Approximate values from a learned model for known or invented materials (not calculations)

chromium tungsten telluride CrW₂Te₄ in No. 71 / ML-DFT-r2SCAN / reflectance at 633 nm: 39.7 %
copper aluminum sulfide Cu₃AlS₄ in No. 215 / ML-DFT-r2SCAN / reflectance at 633 nm: 10.1 %
CaBiPtO6 in P312 / ML-DFT-r2SCAN / reflectance at 633 nm: 15.1 %
ruthenium aluminum silicide Ru₈AlSi₂ in No. 12 / ML-DFT-r2SCAN / reflectance at 633 nm: 65.7 %
Nb₃PdIr₂ intermetallic in No. 123 / ML-DFT-r2SCAN / reflectance at 633 nm: 58.9 %
ordered Hf₀.₅Ti₀.₅Ge₂ in No. 12 / ML-DFT-r2SCAN / reflectance at 633 nm: 55.6 %
Hf₂Hg₅ intermetallic in No. 127 / ML-DFT-r2SCAN / reflectance at 633 nm: 58.3 %
Nb₈Fe₂Mo intermetallic in No. 12 / ML-DFT-r2SCAN / reflectance at 633 nm: 64.5 %
BaNb₄O₅F in No. 123 / ML-DFT-r2SCAN / reflectance at 633 nm: 40.0 %
MgInGa₄Au₈ intermetallic in No. 63 / ML-DFT-r2SCAN / reflectance at 633 nm: 78.3 %
Sr₂AuGa₃ intermetallic in No. 187 / ML-DFT-r2SCAN / reflectance at 633 nm: 58.7 %
erbium tungsten selenide ErW₆Se₈ in No. 187 / ML-DFT-r2SCAN / reflectance at 633 nm: 41.3 %